Estimated by a model fitted to DFT

According to surrogate r2SCAN+rVV10, tetragonal Fe₂B(001) covered by CsCl-type TbZn(110) has a work of separation W_sep of 3.59 J/m².
At the surrogate r2SCAN+rVV10 level, tetragonal Ca₂ZnN₂(001) covered by monoclinic ZnV₂O₆(101̄) shows a work of separation W_sep of 1.15 J/m².
According to surrogate r2SCAN+rVV10, MAX-phase Ti₂GaN(0001) covered by TiSi₂(001) (Fddd) has a work of separation W_sep of 4.44 J/m².
At the surrogate r2SCAN+rVV10 level, cubic Mg₂Sn(111) covered by rhombohedral PdCoO₂(011̄5) (remark: this method failed a lab check: work of separation) shows a work of separation W_sep of 2.6 J/m².
At the surrogate r2SCAN+rVV10 level, tetragonal MoSi₂(001) covered by cubic Ir(111) shows a work of separation W_sep of 4.69 J/m².
At the surrogate r2SCAN+rVV10 level, F-43m GaAs(110) on Pnma BaCu2Se2(100) shows a work of separation W_sep of 1.17 J/m².
According to surrogate r2SCAN+rVV10, L21 Co₂FeAl(111) covered by tetragonal Nb₅Se₄(100) has a work of separation W_sep of 2.6 J/m².
According to surrogate r2SCAN+rVV10, orthorhombic Rb₂PtS₂(013) covered by cubic YH₂(110) (remark: this method failed a lab check: work of separation) has a work of separation W_sep of 1 J/m².
According to surrogate r2SCAN+rVV10, rhombohedral B(101̄1) covered by chalcopyrite CaGeN₂(110) has a work of separation W_sep of 2.95 J/m².
At the surrogate r2SCAN+rVV10 level, cubic BaF₂(110) covered by hexagonal YCu₅(0001) (remark: this method failed a lab check: work of separation) shows a work of separation W_sep of 1.06 J/m².
According to surrogate r2SCAN+rVV10, rhombohedral Ba₃Nb₂O₈(0001) covered by hexagonal Nb₄AlC₃(0001) (remark: this method failed a lab check: work of separation) has a work of separation W_sep of 1.17 J/m².
According to surrogate r2SCAN+rVV10, tetragonal CrO₂(101) covered by CsCl-type SmRh(110) has a work of separation W_sep of 3.45 J/m².
At the surrogate r2SCAN+rVV10 level, cubic Lu₂O₃(100) covered by cubic CsHgF₃(100) shows a work of separation W_sep of 2.28 J/m².
At the surrogate r2SCAN+rVV10 level, Pnma Cr3C(010) on P3121 Se(10-10) (remark: this method failed a lab check: work of separation) shows a work of separation W_sep of 4.17 J/m².
At the surrogate r2SCAN+rVV10 level, Cmcm ScGe(001) on I-4 Ti3Ge(101) shows a work of separation W_sep of 2.72 J/m².
According to surrogate r2SCAN+rVV10, tetragonal AgInSe₂(110) covered by hexagonal WN(101̄0) (remark: this method failed a lab check: work of separation) has a work of separation W_sep of 0.42 J/m².